Estimates for ideal, clean interfaces

| Crystal | Method | Work of interfacial separation [J/m²] |
|---|---|---|
| triclinic HfZrO4(101) [baddeleyite (-101)]/K2PtCl4(201) interface | surrogate r²SCAN+rVV10 | 0.5 |